Estimates for ideal, clean interfaces

compound; functional; remark; work of separation [J/m²]
ZrSi2 (010) on β-W (111); ML-r2SCAN+rVV10; -; 5.15
P42/mnm IrO2(110) on P63/mmc AuSn(10-11); ML-r2SCAN+rVV10; -; 2.35
Fm-3m Cu(110) on R-3m Pt3Te4(0001); ML-r2SCAN+rVV10; -; 1.54
HoHg (110) on Co2MnSi (211); ML-r2SCAN+rVV10; -; 2.85
cubic CuI (100) on Ba2ZrO4 (001); ML-r2SCAN+rVV10; -; 0.77
Ti2O3 (11-20) on TiO2 (100) (P4_2/mnm); ML-r2SCAN+rVV10; this method failed a lab check: work of separation; 3.05
VNi3 (101) on cubic TaN (100); ML-r2SCAN+rVV10; -; 4.15
I41/amd ThSiO4(110) on I41/amd ScVO4(110); ML-r2SCAN+rVV10; -; 1.65
Pm-3m ScRh3(100) on P63/mmc Be(0001); ML-r2SCAN+rVV10; -; 4.89
SiO2 (110) (rutile type)/Ti (0001) interface; ML-r2SCAN+rVV10; this method failed a lab check: a work of adhesion's change between two substrates; 2.5
γ-LiAlO2-structured LiAlO2 (100)/Cu3Au (111) interface; ML-r2SCAN+rVV10; this method failed a lab check: a work of adhesion's change between two substrates; 0.56
VRh3 (110) on PrHg (111); ML-r2SCAN+rVV10; -; 3.57
trigonal La2O3 (0001) on KErTe2 (10-11); ML-r2SCAN+rVV10; -; 0.55
Sc-terminated aluminium diboride-structured ScB2 (0001)/Tl (0001) interface; ML-r2SCAN+rVV10; this method has passed no lab check, and failed one on pairs that react; 1.85
WSi2 (101) on Ru5Si3 (100); ML-r2SCAN+rVV10; -; 4.8
P21/m Bi2In4S9(100) on R-3m NaErS2(10-14); ML-r2SCAN+rVV10; -; 0.5
C49-structured ZrSi2 (001)/Rh (001) interface; ML-r2SCAN+rVV10; this method has passed no lab check, and failed one on pairs that react; 4.83
InSb (100) on CdZnTe2 (100) [zincblende (110)]; ML-r2SCAN+rVV10; -; 0.5
Sb2Te2Se (0001) on InP (111)A; ML-r2SCAN+rVV10; -; 0.32
RbCaF3 (110) on TlSbTe2 (10-14); ML-r2SCAN+rVV10; -; 0.38
P63/mmc Nd(0001) on Pm-3m LaB6(111); ML-r2SCAN+rVV10; -; 2.15
TiNiSn (110) on SiC (111)B (F-43m); ML-r2SCAN+rVV10; -; 3.39
I4/mmm Pr2O2Te(101) on P63mc PbI2(0001) [4H polytype]; ML-r2SCAN+rVV10; -; 0.24
Pnma Pt2Ge3(201) on Pn-3m SiC2N4(100); ML-r2SCAN+rVV10; this method failed a lab check: work of separation; 0.78